Y3Mg2CrS8 (R-3m), at 300 K
functional: ML-DFT (r2SCAN)
four phonon percent of heat carrying phonons scattering: 6.0